A fitted model's guesses for possibly hypothetical materials (not first-principles results).

With ML-r²SCAN, we obtain for the Ir host with Zr solute at T = 450 K a free energy of segregation to grain boundaries of -0.80 eV.
With ML-r²SCAN, we obtain for the Ni host with K solute at T = 650 K a free energy of segregation to grain boundaries of -2.00 eV.
With ML-r²SCAN, we obtain for Ba in Co at 600 K a free energy of segregation to grain boundaries of -2.21 eV.
With ML-r²SCAN, we obtain for Hg in Ag at 550 K a free energy of segregation to grain boundaries of -0.14 eV.